Rough figures, taken from calculations and perturbed at random.

Result for the Ge/Si(110) heterostructure with an interfacial Ge or Si atom replaced by Sb (1.59×10¹⁴ per cm²), approximate HSE06 level, E(Ge site, interior of Ge) − E(main interface site): -0.02 eV.
Method: approximate HSE06; property: E(Ge site, interior of Ge) − E(main interface site); structure: N in place of Ge or Si at the interface of Ge on Si(001) (1.69×10¹⁴ per cm²) (remark: another sort of site lies lower); value: 0.46 eV.
The approximate HSE06 data give the dopant energy on the Ga lattice site in the second GaAs atomic layer from the interface, relative to the primary interface site for Ga- or In-site Be at the In0.5Ga0.5P-on-GaAs(001) interface (1.56×10¹⁴ per cm²) as -0.1 eV.
Method: approximate HSE06; property: total energy with the impurity replacing N in the first atomic layer of Al0.25Ga0.75N minus that with it at the main interface site; structure: sulfur occupying the nitrogen site at the boundary between the Al0.25Ga0.75N layer and the underlying GaN(0001) (2.85×10¹⁴ per cm²); value: 0.01 eV.
Q: What is the approximate HSE06 energy change on moving the impurity from the main interface site to a substitutional site in the first silicon atomic layer for Sb incorporated on Ge or Si sites at the boundary between the Si0.5Ge0.5 layer and the underlying Si(111) (1.95×10¹⁴ per cm²) (remark: the alloy is an ordered stand-in)? A: about 0.0 eV.
For Be incorporated on Ge or Si sites at the boundary between the Si0.5Ge0.5 layer and the underlying Si(111) (1.95×10¹⁴ per cm²) (remark: the alloy is an ordered stand-in), the dopant energy on the Si lattice site in the second Si0.5Ge0.5 atomic layer from the interface, relative to the primary interface site at the approximate r²SCAN level of theory is -0.02 eV.
Within approximate HSE06, the dopant energy on the As sublattice deep inside AlAs, relative to the primary interface site for P in place of As at the interface of AlAs on GaAs(001) (1.56×10¹⁴ per cm²) comes to about 0.04 eV.
If you need the dopant energy on the Si lattice site in the third Si atomic layer from the interface, relative to the primary interface site for Sn in place of Ge or Si at the interface of Si0.5Ge0.5 on Si(001) (1.69×10¹⁴ per cm²) (remark: the alloy is an ordered stand-in), approximate r²SCAN gives about -0.01 eV.
The dopant energy on the Ga sublattice deep inside In0.25Ga0.75As, relative to the primary interface site that approximate HSE06 assigns to Ga- or In-site Al at the In0.25Ga0.75As-on-GaAs(001) interface (1.56×10¹⁴ per cm²) is -0.02 eV.
The approximate HSE06 functional places the E_rel (replacing As, GaAs atomic layer 3, ref. main interface site) for antimony occupying the arsenic site at the boundary between the Al0.5Ga0.5As layer and the underlying GaAs(001) (1.56×10¹⁴ per cm²) at 0.03 eV.
